Predictions of a model fitted to DFT for materials that may not exist

When Cu2YCrO4 (copper yttrium chromium oxide) (P-3m1, No. 164) is calculated with ML-r²SCAN+U, the elastic constant C13 is 103 GPa.